Machine-learned estimates follow: all values approximate what the named method would give, and none is a calculation or measurement. Some random noise has been added.

For the (C_O–W_Cu) defect complex in cuprite (Cu2O), the ML-DFT-HSE06 binding energy (positive if they attract) (between neutral defects) is 1.9 eV.
Within the ML-DFT-HSE06 approximation, the overall cluster binding energy (all species neutral, positive when more stable than the fully separated parts) for a dopant-vacancy complex of composition PB2V in diamond cubic Si (Fd-3m) takes the value 2.9 eV.
The table lists the ML-DFT-HSE06 complex binding energy (energy cost of separating the pair) for neutral pair from neutral constituents for the Bi$_{\mathrm{S}}$–W$_{\mathrm{i}}$ complex in 2H-molybdenum disulphide (P6$_{3}$/mmc) as 0.9 eV.
For nitrogen at an interstitial site at the amorphous Ga0.9Al0.1O1.5/silicon(001) interface (remark: an idealized interface; a learned potential made the glass), we find the ML-DFT-r2SCAN segregation energy (final minus initial energy as the dopant leaves the semiconductor interior for the best interface site) to be about -1.50 eV.
For a system consisting of a film of copper(001) on molybdenum monoboride (112) with aluminum at a coverage of 0.62 ML at the interface (remark: not checked against measurements), the ML-DFT-r2SCAN relaxed work of adhesion is 2.97 J/m2.
